These calculated values have been blurred a little, so none is exact

formula  space group  system  functional  remark  result
sapphire (Al2O3)  -  Y on the Al sublattice paired with interstitial O at nearest-neighbour distance  approximate HSE06  -  pair binding energy for a Fermi level at mid-gap 1.06 eV
HfO2  Pca21  substitutional Al on the Hf sublattice paired with a N_O substitution  approximate HSE06  -  binding energy of the pair in charge state -1 0.29 eV
BN  F-43m  N monovacancy and a single Mg atom replacing B on neighbouring sites  approximate HSE06  v_N can rearrange into a lower defect  complex binding energy, Mg_B(0) + v_N(+2) → Mg_B–v_N(+2) 3.72 eV
β-Si3N4  -  substitutional P on the Si site paired with Hf occupying one Si site at nearest-neighbour distance  approximate HSE06  some electrons of Hf_Si–P_Si(-5) may be the host's own; Hf_Si–P_Si(-5) may not be converged; some electrons of Hf_Si(-2) may be the host's own; some electrons of P_Si(-3) may be the host's own  pair binding energy at total charge -5 0.67 eV
4H-SiC  P63mc  Sc_Si-C_i complex  approximate HSE06  -  energy lowering upon pairing, Sc_Si(-1) + C_i(-1) → Sc_Si–C_i(-2) 0.83 eV
β-Ga2O3  -  Ti_Ga-O_i complex  approximate HSE06  -  binding energy (positive if they attract) (Ti_Ga(+1) + O_i(+1) → Ti_Ga–O_i(+2)) -0.43 eV
monoclinic ZrO2  P21/c  Hf on Zr's site next to a vacancy of O  approximate HSE06  -  association energy for Hf_Zr(0) + v_O(-1) → Hf_Zr–v_O(-1) 0.14 eV
rhombohedral LaAlO3  R-3c  F on O's site next to N on O's site  approximate HSE06  -  binding energy (positive if they attract) (Fermi level at mid-gap) 0.17 eV
diamond cubic Si  -  nearest-neighbor pair of a Cl interstitial and S at a Si site  approximate HSE06  -  binding energy with the Fermi level at mid-gap 1.76 eV
alpha-quartz SiO2  P3221  Al substituting for Si paired with a Ga atom occupying a Si site  approximate HSE06  -  binding energy of the complex formed via Al_Si(-1) + Ga_Si(0) → Al_Si–Ga_Si(-1) 0.45 eV
hexagonal La2O3  P-3m1  N_O-V_O complex  approximate HSE06  a level of v_O(-1) may be missing; a level of N_O–v_O may be missing  binding energy (positive if they attract) (N_O(-1) + v_O(-1) → N_O–v_O(-2)) -0.34 eV
Hf0.5Zr0.5O2 in hafnia's polar orthorhombic form, with Hf and Zr in alternate (001) planes  -  Al_Hf-N_O complex  approximate HSE06  -  binding energy (positive if they attract) (Fermi level at mid-gap) -0.17 eV
wurtzite ZnO  -  Mg substituting for Zn and Li at an interstitial site side by side  approximate HSE06  -  equilibrium binding energy at the conduction band's bottom 0.29 eV
zinc-blende InP  -  Si substituting for In and the O_P substitutional defect side by side  approximate HSE06  -  binding energy (positive if they attract) (Fermi level at the valence band's top) 0.12 eV
InGaZnO4  P2/m  N_O substitution next to a vacant Zn site, an ordered alloy  approximate HSE06  the host may rearrange around N_O–v_Zn(+1); N_O–v_Zn can rearrange into a lower defect; the host may rearrange around v_Zn(+1); a lower state of v_Zn(+1) may be missing  stabilization energy of the pair in N_O(0) + v_Zn(+1) → N_O–v_Zn(+1) 3.36 eV
bixbyite In2O3  -  one Si atom in place of a host In atom immediately neighbouring a single Mo atom replacing In  approximate HSE06  -  binding energy for all-neutral constituents -0.84 eV